Approximate values: calculated results with some random noise added.

Next is a pair made of a Zr vacancy and a Ti-on-Zr substitution in monoclinic zirconia (P2_1/c, #14) (remark: the host may rearrange around Ti_Zr–v_Zr(-2); Ti_Zr–v_Zr can rearrange into a lower defect), where approximate DFT-HSE06 puts the metastable E_CBM - E(-/2-) at 3.1 eV.
For reference, the approximate DFT-HSE06 metastable E_CBM - E(-/2-) for O on F's site next to interstitial H in CaF2 (Fm-3m) is about 3.3 eV.
Approximate DFT-HSE06 metastable E_CBM - E(3+/2+) for N on O's site next to a vacancy of O in monoclinic HfO2 (P21/c): about 4.08 eV.
In the approximate DFT-HSE06 description of a pair made of a Nb-on-Sn substitution and a N-on-O substitution in tetragonal rutile tin dioxide, the metastable E_CBM - E(4+/3+) is 2.52 eV.
The metastable E_CBM - E(2-/3-) for a pair made of a Si vacancy and a Ti-on-Si substitution in beta-silicon nitride (remark: the host may rearrange around Ti_Si–v_Si(-2); Ti_Si–v_Si can rearrange into a lower defect), according to approximate DFT-HSE06, is about 3.20 eV.
Going by approximate DFT-HSE06, the metastable E_CBM - E(6+/5+) for a pair made of a Ta-on-Hf substitution and a S-on-O substitution in baddeleyite-type hafnium oxide (remark: S_O–Ta_Hf(+5) may not be converged; the host may rearrange around S_O–Ta_Hf(+5); a level of S_O–Ta_Hf may be missing) should be about 5.55 eV.
[approximate DFT-HSE06] The metastable E_CBM - E(-/2-) for a pair made of interstitial Cu and a Lu-on-Hf substitution in monoclinic hafnium oxide (P2_1/c, #14) is 0.96 eV.
The value we adopt for the approximate DFT-HSE06 metastable E_CBM - E(5+/4+) of C on O's site next to C on O's site in alpha-Al2O3 (R-3c) (remark: C_O–C_O(+4) may not be converged; the host may rearrange around C_O–C_O(+4); a level of C_O–C_O may be missing) is 7.9 eV.
In the case of a pair made of a W-on-Hf substitution and a C-on-O substitution in monoclinic hafnium oxide (remark: C_O–W_Hf(+5) has rearranged away from the named sites; C_O–W_Hf can rearrange into a lower defect), the metastable E_CBM - E(6+/5+) from approximate DFT-HSE06 is 4.8 eV.
The table lists the approximate DFT-HSE06 metastable E_CBM - E(5+/4+) for C on O's site next to Nb on Zr's site in monoclinic ZrO2 (P21/c) (remark: the host may rearrange around C_O–Nb_Zr(+5); C_O–Nb_Zr(+5) may not be converged) as 2.72 eV.
With approximate DFT-HSE06, the metastable E_CBM - E(2+/+) for Al on Zn's site next to N on O's site in InGaZnO4 (P2/m, an ordered alloy) is about 2.42 eV.
We consider a pair made of a La-on-Zr substitution and a La-on-Hf substitution in monoclinic HZO (Pc, #7, modeled as an ordered alloy), for which the approximate DFT-HSE06 metastable E_CBM - E(-/2-) is about 4.85 eV.
Next is a pair made of a Zr-on-Hf substitution and a Sn-on-Hf substitution in monoclinic hafnium oxide, where approximate DFT-HSE06 puts the metastable E_CBM - E(-/2-) at about 1.4 eV.
Within the approximate DFT-HSE06 approximation, the metastable E_CBM - E(+/0) for C on B's site next to Si on B's site in BN (F-43m) takes the value about 2.29 eV.
